# Properties predicted by machine learning for real and hypothetical materials (not simulated directly)

[ML-r2SCAN] Si4Ge8As12Pd3 (space group No. 1): K0 = 76 GPa
[ML-r2SCAN] Ir2P on AlAs(110): specific interface energy γi = 0.7 J/m²
[ML-r2SCAN+rVV10] film of Cu2O (110) on ZrSi (111) (remark: this method failed a lab check): work of separation = 2.5 J/m²
[ML-r2SCAN] Sr4IrPd (space group No. 15): Drude plasma frequency = 2.3 eV
[ML-r2SCAN+rVV10] Hf-Ba-Al-O glass (cation ratio Hf:Ba:Al = 79:18:3) (remark: a learned potential made the glass): E_form = -3.7 eV atom⁻¹
[ML-r2SCAN] Y3Mg2CuAu2Mn (space group No. 51): K0 = 73 GPa
[ML-r2SCAN] CaPdAu2 (space group No. 166), Au and Pd on each other's sites, charge: 0: E_f (close antisite pair) = 0.2 eV
[ML-r2SCAN] Sc4In12Ge3Te4S14 (space group Pa-3), (210) surface: E_surf = 0.5 J/m²
[ML-r2SCAN] Pt4Au3Sc (space group P4/mmm), (111) surface: workfunction = 4.9 eV
[ML-RPBE] HfCoGe (001) surface (space group No. 62): RPBE adsorption energy of C = 1.5 eV
[ML-r2SCAN with HSE06's shift] Hf-Ba-Zr-O glass (cation ratio Hf:Ba:Zr = 89:9:2) (remark: a learned potential made the glass; this method failed a lab check): estimated Eg (Tauc) = 5.5 eV
[ML-r2SCAN+U] CsCe(CO3)2 (space group No. 15): K0 = 51 GPa
[ML-r2SCAN] InNbF6 (space group R-3): high-frequency dielectric constant ε∞ = 2.7
[ML-r2SCAN] VSnPd (space group No. 62), neutral Pd-site vacancy, in the palladium-rich limit: defect formation energy = 1.6 eV
[ML-r2SCAN with HSE06's shift] amorphous Al46Na27Si14Sb13 oxide (remark: a learned potential made the glass; this method failed a lab check): estimated Eg (Tauc) = 4.5 eV
[ML-r2SCAN with HSE06 band edges] VNi2Ga/BeTe (001) metal-semiconductor junction (remark: this method failed a lab check): Schottky barrier to the conduction band = 1.9 eV
[ML-r2SCAN+rVV10 with HSE06 band edges] 1L MoSe2/Ir (110) interface (remark: this method failed a lab check): Schottky barrier to the conduction band = 0.9 eV
[ML-r2SCAN+U] CaSr30MnO32 (space group No. 123): valence-band hole effective mass = 15 m_e
[ML-HSE06] indium tellurate (space group No. 150), Sn at the In position (remark: further charges may be stable): ε(+/0) − Ev = 3.1 eV
[ML-r2SCAN+rVV10] ordered Hg0.5Zn0.5SnP2 (space group No. 121): electron band mass = 0.06 m_e
[ML-r2SCAN] a-SiO2/a-HfO2 (oxide layer: 50% La + 50% Ca, 3.6×10¹⁴ cations/cm²) (remark: a learned potential made the glass; this method failed a lab check; the HfO2 is largely crystalline): threshold voltage shift ΔVth = -0.80 V
[ML-r2SCAN] Ga2SiO5 (space group No. 141) (remark: without LO-TO splitting): highest-frequency Γ mode without LO–TO splitting = 1033 cm-1
[ML-r2SCAN+rVV10] Zn3SO2 (11-20) surface (space group No. 156): ionization potential (IP) = 6.1 eV
[ML-r2SCAN] calcium indium germanium oxide glass (Ca0.44In0.4Ge0.16O1.36) (remark: a learned potential made the glass): static dielectric constant ε0 = 14
[ML-HSE06 with spin-orbit coupling where it matters, over all directions] Tm2Se2S (space group No. 109), carriers: electrons: electron band mass = 0.4 m_e
[ML-r2SCAN] Sc4Pd3 (space group R-3m): ρ(300 K) = 31 micro-ohm cm
[ML-r2SCAN+rVV10 with HSE06 band edges] R-3m KErTe2(10-14) on P63mc CdS(0001)B, fit 2 (remark: 4f levels left out): VBM of the film relative to the substrate = 1.1 eV
[ML-r2SCAN+rVV10] Rb3K2AuBi2 (02-21) surface (space group No. 166): ionization potential (IP) = 2.1 eV
[ML-r2SCAN+rVV10 with HSE06 band edges] CaCu4O3 (space group No. 46), C at the O position, optimal growth conditions for forming the defect (remark: further charges may be stable): defect formation energy E^f for a mid-gap Fermi level = 5.8 eV
[ML-r2SCAN+rVV10 with HSE06 band edges] F-43m AlSb(110) on P21/c NdSe2(100) (remark: 4f levels left out): VBM of the film relative to the substrate = 0.3 eV
[an ML model of a dielectric-dependent hybrid + SOC] LaAl0.25Sc0.75O3/K0.5Na0.5NbO3 on NdScO3(001) (remark: this method failed a lab check): VBM of the first layer relative to the second layer = -0.2 eV
[ML-r2SCAN+rVV10 with HSE06 band edges] 1L InSe/Os (0001) interface (remark: this method failed a lab check): Schottky barrier to the conduction band = 0.7 eV